Surrogate-model predictions

monoclinic HfO2 (P21/c), N_i interstitial beside a vacancy on the Hf site by estimated HSE06 → binding energy of the -3 complex 3.41 eV